Learned estimates of DFT results for materials that may not exist

| Compound | Space group | Functional | Electron band mass [m_e] |
|---|---|---|---|
| SrYAgTe3 | Pnma, No. 62 | ML-r²SCAN+rVV10 | 0.60 |
| CaUVBi2Cl14 | C2/m, No. 12 | ML-r²SCAN+U+rVV10 | 4.9 |
| C5H4ClNO3S | P21/c | ML-r²SCAN+rVV10 | 6.1 |
| ZnGaF5 | C2/c, No. 15 | ML-r²SCAN+U | 0.48 |
| CsMgAuSe2 | Cmme | ML-r²SCAN+rVV10 | 0.43 |
| ScV2Ga2FeIr2O12 | C2/c, No. 15 | ML-r²SCAN+U | 13.0 |
| LaHfO2(AsO4) | P2/c | ML-r²SCAN+rVV10 | 0.77 |
| Cs3ErZnGe2Se9 | P-1 | ML-r²SCAN+rVV10 | 1.26 |